Within ML-r²SCAN+rVV10, two-layer VOF3 (remark: this method failed a lab check) is found to have a separation energy per unit area of 0.23 J/m^2.